Estimated by a model fitted to DFT

- monoclinic HfO2, Nb substituting for Hf as a nearest neighbour of Ta at a site normally held by Hf: surrogate HSE06 (remark: shallow levels aren't counted) transition level above valence band (0/-1) 4.75 eV
- wurtzite AlN (P63mc), Sn occupying one Al site next to the Ge-on-Al substitution: ML-predicted HSE06 (remark: shallow levels aren't counted) +2/0 thermodynamic level (from VBM) 3.91 eV
- InGaZnO<sub>4</sub> (P2/m, monoclinic), interstitial vanadium atom neighboring substitutional Zr on the Ga site, an ordered alloy: ML-HSE (remark: shallow levels aren't counted) transition level above valence band (+3/+2) 2.09 eV
- θ-Al2O3, Ba_Al-Ga_Al pair: surrogate HSE06 (remark: shallow levels aren't counted) transition level above valence band (0/-1) 1.66 eV
- zinc-blende SiGe (F-43m), C_i-Ni_i complex, an ordered alloy: ML-predicted HSE06 (remark: shallow levels aren't counted) position of the +1/0 level above the VBM 0.03 eV
- 4H-SiC, Fe_i-H_i pair: ML-HSE06 (remark: shallow levels aren't counted) energy of the +2/+1 transition above the valence band top 0.84 eV
- litharge-type SnO, C occupying one O site adjacent to N on the O sublattice: ML-HSE06 (remark: shallow levels aren't counted) thermodynamic charge transition level (+4/+3) from the valence band 0.03 eV
- anatase TiO2 (I41/amd), nearest-neighbor pair of Na replacing a Ti atom and an Al atom occupying a Ti site: surrogate HSE06 (remark: shallow levels aren't counted) -1/-2 level relative to the VBM 1.28 eV